Compound; Space group; Functional; Reflectance (λ = 450 nm) [%]
Sr2Ir4Zn3Mg; P-4m2; ML-r²SCAN; 54.4
LaYSn; I4/mmm; ML-r²SCAN; 43.1
Zr2RuAu; P4/mmm; ML-r²SCAN; 43.0
SrBaGa4; Immm; ML-r²SCAN; 38.1
CuCo2Zr5; I4/mcm, tetragonal; ML-r²SCAN; 54.6
FeMnCo; Imma; ML-r²SCAN; 52.4
Sc4Ni2Zn; R-3m; ML-r²SCAN; 43.1
Ta2ZnPt9; P4/mmm, tetragonal; ML-r²SCAN; 60.5
Pd4Pt2In3; C2/m; ML-r²SCAN; 50.7
Al12Ni6Sr; R-3m, rhombohedral; ML-r²SCAN; 59.1
Sr3Hf2Ni4; C2/m; ML-r²SCAN; 46.6
Rh2Pd2SnGaY2; C2, monoclinic; ML-r²SCAN; 44.1
Os6VTiB16; Amm2, orthorhombic; ML-r²SCAN; 46.5
Ru15Bi5Ga2Al3Ti15; C2/m, monoclinic; ML-r²SCAN; 56.9
Al5V3Ba2Si5; P-6m2, hexagonal; ML-r²SCAN; 49.4
TaHfFe6; P4/mmm; ML-r²SCAN; 54.6
La2Ru3Au; P-1; ML-r²SCAN; 56.7
Au2GaZn2AlMg2; P42/n, tetragonal; ML-r²SCAN; 71.9
Ta4SiGeCa2; P-6m2, hexagonal; ML-r²SCAN; 45.4
ZnPd3Ca2Si4; P-4m2, tetragonal; ML-r²SCAN; 42.0
Al2AuPd8; Immm, orthorhombic; ML-r²SCAN; 56.8
Ba2Al3Sn2; C2/m; ML-r²SCAN; 51.9
Rh37Pt28Cu3Fe7; P63/mmc, hexagonal; ML-r²SCAN; 69.3
CaIn2As2; R-3m; ML-r²SCAN+rVV10; 46.4